Machine-learning estimates, not calculations

Formula; Space group; System; Theory; Result
AlN; -; Na_Al-Zr_Al complex; ML-estimated HSE06; binding energy (positive if they attract) (between neutral defects) 4.23 eV
monoclinic ZrO2; P21/c; F_O-Li_i complex; ML-HSE06; binding energy (positive if they attract) (F_O(0) + Li_i(0) → F_O–Li_i(0)) 0.37 eV
alpha-quartz GeO2; -; Hf_Ge-Zn_Ge complex; estimated HSE06; binding energy (positive if they attract) (Hf_Ge(0) + Zn_Ge(0) → Hf_Ge–Zn_Ge(0)) 0.67 eV
monoclinic ZrHfO4; Pc; F_O-Zn_Zr complex, an ordered alloy; ML-estimated HSE06; binding energy (positive if they attract) (F_O(+1) + Zn_Zr(-2) → F_O–Zn_Zr(-1)) 0.84 eV
GaN; -; P_Ga-Si_Ga complex; ML-predicted HSE06; binding energy (positive if they attract) (P_Ga(0) + Si_Ga(+1) → P_Ga–Si_Ga(+1)) 0.33 eV
3C-SiC; -; Cl_C-Sn_C complex; surrogate HSE06; binding energy (positive if they attract) (between neutral defects) 0.15 eV
bixbyite In2O3; Ia-3; S on O's site next to Sn on In's site; ML-HSE06; binding energy (positive if they attract) (Fermi level at the conduction band's bottom) -0.02 eV
polar orthorhombic HfO2; Pca21; Al_Hf-As_Hf complex; ML-predicted HSE06; binding energy (positive if they attract) (Al_Hf(-1) + As_Hf(+1) → Al_Hf–As_Hf(0)) 0.57 eV
cubic BN; -; K_B-W_B complex; ML-estimated HSE06; binding energy (positive if they attract) (between neutral defects) 5.66 eV
monoclinic ZnGaInO4; P2/m; O_Zn-Si_Ga complex, an ordered alloy; ML-estimated HSE06; binding energy (positive if they attract) (between neutral defects) 0.89 eV
cubic diamond (C); -; defect pair of a substitutional Pd impurity and an interstitial vanadium atom; ML-predicted HSE06; binding energy (positive if they attract) (Pd_C(0) + vanadium_i(+1) → Pd_C–vanadium_i(+1)) 3.57 eV
beta-Si3N4; P63/m; C_N-C_Si complex; estimated HSE06; binding energy (positive if they attract) (C_N(+1) + C_Si(+1) → C_N–C_Si(+2)) 2.22 eV
antiferrodistortive TiSrO3; -; Cu_Ti-Se_O complex; ML-HSE06; binding energy (positive if they attract) (Cu_Ti(-1) + Se_O(0) → Cu_Ti–Se_O(-1)) 1.05 eV
tetragonal HfSiO4; I41/amd; B_Si-Fe_i complex; ML-estimated HSE06; binding energy (positive if they attract) (B_Si(-1) + Fe_i(+1) → B_Si–Fe_i(0)) 1.14 eV
α-quartz SiO2; -; V_O-Cu_i complex; ML-predicted HSE06; binding energy (positive if they attract) (Fermi level at mid-gap) 0.85 eV
Si; -; Ag_Si-Bi_Si complex; ML-estimated HSE06; binding energy (positive if they attract) (between neutral defects) 1.16 eV